# Neural-network predictions

Q: What does ML-r2SCAN and HSE06 give for potassium lead copper hexanitrite [No. 69]?
A: The ion-clamped dielectric constant is 2.90.

Task: estimate the ML-HSE06 hybrid DFT result for Ba2FeO3 [Cmcm].
Answer: ion-clamped dielectric constant 4.15

Q: What does ML-r2SCAN meta-GGA give for NaTl3B13H14Cl [P-1]?
A: The electronic part of the relative permittivity at the r²SCAN level is 3.45.

Q: What does ML-HSE06 hybrid DFT give for Ca<sub>2</sub>YAl<sub>3</sub>HfSi<sub>2</sub>O<sub>14</sub> [No. 5]?
A: The ion-clamped dielectric constant is 3.07.

Q: What does ML-HSE06 hybrid DFT give for KScW2O8 [Cm]?
A: The ion-clamped dielectric constant is 3.67.

Task: estimate the ML-r2SCAN and r2SCAN+rVV10 result for Sr<sub>3</sub>Er<sub>3</sub>ThTlCu<sub>4</sub>Se<sub>12</sub> [No. 2].
Answer: ion-clamped dielectric constant 7.43

Q: What does ML-r2SCAN and r2SCAN+rVV10 give for Ca<sub>4</sub>TeS<sub>3</sub> [No. 166]?
A: The ion-clamped dielectric constant is 5.03.

Q: What does ML-HSE06, on the structure from r2SCAN+rVV10 give for YSnNbO<sub>6</sub> [No. 14]?
A: The ion-clamped dielectric constant from the HSE06 hybrid functional is 4.29.

Q: What does ML-r2SCAN meta-GGA give for NaAl3O4(OH)2 [R3m]?
A: The ion-clamped dielectric constant is 2.83.

Q: What does ML-r2SCAN and r2SCAN+rVV10 give for Cs<sub>2</sub>BeZn<sub>3</sub>SnSe<sub>7</sub> [No. 15]?
A: The ion-clamped dielectric constant is 5.61.

Q: What does ML-r2SCAN meta-GGA give for thallium indium telluride [No. 122]?
A: The electronic part of the relative permittivity at the r²SCAN level is 9.7.

Q: What does ML-HSE06 hybrid DFT give for Ba<sub>2</sub>LaNbO<sub>6</sub> [No. 8]?
A: The ion-clamped dielectric constant is 4.13.

Q: What does ML-r2SCANh give for LaY<sub>2</sub>AlO<sub>6</sub> [No. 36]?
A: The ion-clamped dielectric constant is 3.61.

Q: What does ML-r2SCAN meta-GGA give for lanarkite-type lead oxymolybdate?
A: The ion-clamped dielectric constant is 4.34.

Q: What does ML-HSE06 hybrid DFT give for In<sub>2</sub>ScVO<sub>6</sub> [No. 14]?
A: The ion-clamped dielectric constant is 4.58.

Q: What does ML-HSE06 hybrid DFT give for SrZnPF [No. 129]?
A: The ion-clamped dielectric constant is 6.03.

Q: What does ML-r2SCAN+U+rVV10 and HSE06 give for Ga<sub>2</sub>LaCl<sub>8</sub> [No. 15]?
A: The ion-clamped dielectric constant is 3.00.

Task: estimate the ML-r2SCAN meta-GGA result for AlRhF6 [R-3].
Answer: ion-clamped dielectric constant 2.75

Q: What does ML-r2SCAN meta-GGA give for K10V5Ag5Se8S12 [P-1]?
A: The electronic part of the relative permittivity at the r²SCAN level is 4.97.

Q: What does ML-r2SCAN meta-GGA give for SiAu7S12 [C2]?
A: The electronic part of the relative permittivity at the r²SCAN level is 10.0.

Task: estimate the ML-r2SCAN and r2SCAN+rVV10 result for Hg<sub>3</sub>Se<sub>2</sub>F<sub>2</sub> [No. 199].
Answer: ion-clamped dielectric constant 5.82

Task: estimate the ML-r2SCAN meta-GGA result for Ag<sub>2</sub>SiSe<sub>3</sub> [No. 44].
Answer: ion-clamped dielectric constant 8.7

Task: estimate the ML-r2SCAN meta-GGA result for Li<sub>3</sub>HoI<sub>6</sub> [No. 5].
Answer: ion-clamped dielectric constant 3.91

Task: estimate the ML-HSE06 hybrid DFT result for SnSi<sub>2</sub>P<sub>4</sub> [No. 111].
Answer: ion-clamped dielectric constant 11.4